Approximate values: calculated results with some random noise added.

For a LaOCl/Sb₂Te₃ heterobilayer (remark: this method failed a lab check: barrier for holes), the valence band lineup (bottom layer measured from the top layer) expected from approximate r²SCAN+rVV10 with HSE06 band edges is about 3.54 eV.
Approximate HSE06 predicts the binding energy (isolated defects minus complex) for neutral defects for an O_P-Te_P pair in gallium phosphide (GaP) (remark: the host may rearrange around O_P–Te_P(0)) to be about 1.52 eV.
For the B-on-Al or B-on-Ga substitutional defect at the interface of Al₀.₅Ga₀.₅As on (001) GaAs (1.56×10¹⁴/cm²), the approximate r2SCAN band offset shift (Al₀.₅Ga₀.₅As − GaAs) is about 0.0 eV.
This section concerns an Al_Si-C_Si pair in Si, whose binding energy (isolated defects minus complex) for neutral defects in approximate HSE06 is 0.69 eV.
For a N_O-N_O pair in rutile SnO₂ (P4₂/mnm), the approximate r2SCAN E(d = 4.13 Å) − E(nearest pair) for q = -2 (lowest found) is about 0.2 eV.
Entry for PbBr₂(001) (Pnma)/As₂Te₃(001) (C2/m): approximate r²SCAN+rVV10 with HSE06 band edges conduction band lineup (film measured from the substrate) = about 0.65 eV.
Approximate r2SCAN | S_Ge or S_Si at the Si₀.₅Ge₀.₅/Si(111) interface (1.95×10¹⁴/cm²) (remark: the alloy is an ordered stand-in) | E_rel (substitutional, Si atomic layer 2, main interface site = 0) | 0.0 eV
